ML estimates (not calculations).

Q: What does ML-GW (G₀W₀@r2SCAN) give for Ca2Ba2O3 (space group C2/m)?
A: The estimated E_g^SOC is 0.91 eV.

Q: What does ML-DFT-r2SCAN give for MgPt7Sn2P2 (space group I4/mmm)?
A: The estimated E_g^SOC is 0.00 eV.

Task: estimate the ML-DFT-r2SCAN result for Al2CaGeO6 (space group C2/c).
Answer: estimated E_g^SOC 4.24 eV

Task: estimate the ML-DFT-HSE06 result for Cs3PdH5 (space group P4/mbm).
Answer: estimated E_g^SOC 3.23 eV